Approximate values: calculated results with some random noise added.

For In0.6875Ga0.3125As/AlAs0.5625Sb0.4375 on InP(001), the conduction-band offset (second layer minus the first layer) expected from approximate HSE06+SOC is 1.13 eV.
Density functional theory with approximate HSE06+SOC puts the conduction-band offset (second layer minus the first layer) for the interface of Cd0.625Mg0.375S0.125Te0.875 with cadmium telluride, coherently strained to (001)-oriented CdTe at 0.11 eV.
In the case of the interface of AlxGa1−xP (x = 0.125) with aluminum phosphide, coherently strained to (001)-oriented AlP0.9375Sb0.0625, the conduction-band offset (second layer minus the first layer) from approximate HSE06+SOC is about -0.03 eV.
Note that the approximate HSE06+SOC conduction-band offset (second layer minus the first layer) for the interface of MgS0.625Se0.25Te0.125 with HgxMg1−xSe (x = 0.0625), coherently strained to (110)-oriented InP is -0.2 eV.
For a system consisting of the interface of GaAs1−xSbx (x = 0.5) with InxAl1−xAs (x = 0.5), coherently strained to (001)-oriented In0.5Ga0.5As, the approximate HSE06+SOC conduction-band offset (second layer minus the first layer) is about -0.02 eV.
What does approximate HSE06+SOC give for the conduction-band offset (second layer minus the first layer) of AlAs0.5P0.5/Al0.1875Ga0.8125P on GaP(001)? 0.37 eV.
Applied to the interface of gallium arsenide with AlxGa1−xAs (x = 0.125), coherently strained to (110)-oriented GaAs, approximate HSE06+SOC gives the conduction-band offset (second layer minus the first layer) as 0.2 eV.
According to approximate HSE06+SOC, the conduction-band offset (second layer minus the first layer) for the interface of InAs1−xPx (x = 0.6875) with InxGa1−xAs (x = 0.5625), coherently strained to (001)-oriented InP equals -0.08 eV.
We report the approximate dielectric-dependent hybrid+SOC conduction-band offset (second layer minus the first layer) for Y0.5Bi0.5Al0.5Lu0.5O3/Sr0.5Ca0.5SnO3 on SrTiO3(001) (remark: this method failed a lab check: barrier for electrons) as about -1.1 eV.
